At the ML-r²SCAN with HSE06 band edges level, carbon on the phosphorus site in BaP8 (space group P-1) (remark: further charges may be stable) shows a trap level Et − Ev (0/−1) of 0.55 eV. At the ML-DD-RSH-CAM level, mercury on the fluorine site in Ag2Be3F8 (space group C2/m) (remark: further charges may be stable) shows a trap level Et − Ev (0/−1) of 6.24 eV.